Estimates, from a fitted model

For each compound: ML-estimated band gap [eV]; ML-estimated coefficient of thermal conductivity [W/(m K)]; ML-estimated shear modulus [GPa]
Sr<sub>0.01</sub>Pb<sub>0.99</sub>F<sub>2</sub> = 5.8, 1.2, 23.1
Sr<sub>6</sub>Zn<sub>25</sub>O<sub>27</sub> = 3.1, 3.3, 45.3
InP<sub>0.8</sub>Sb<sub>0.2</sub> = 0.9, 9, 30.4
cubic Fe<sub>2</sub>HgSe<sub>4</sub> (Fd-3m) = 0.48, 1.8, 15.5
Cu2BrClO = 1.8, 1.6, 12.4
Zn0.05Hg0.95F = 2.6, 1.0, 13.3
Cs<sub>2</sub>In<sub>2</sub>SiO<sub>6</sub> = 3.8, 1.9, 32.0
Bi<sub>0.19</sub>Sb<sub>1.81</sub>Se<sub>3</sub> = 1.0, 0.73, 15.4
Bi<sub>6</sub>Te<sub>2</sub>Se<sub>15</sub> = 0.63, 0.60, 15.2
Cu1.85Zn0.66Cd0.33Ni0.11SnS4.1 = 1.4, 2.7, 26.8
Cs2H4Ni = 2.8, 1.1, 5.8
ErMnTe<sub>3</sub> = 0.34, 1.0, 21.5
BaYb<sub>1.99</sub>Lu<sub>0.01</sub>Se<sub>4</sub> = 1.8, 1.1, 25.6
CsEr2Ag3Te4S = 1.4, 0.47, 19.3
La2Ga4O9 = 4.3, 4.1, 56
Gd(AlSe<sub>2</sub>)<sub>3</sub> = 2.4, 1.0, 21.9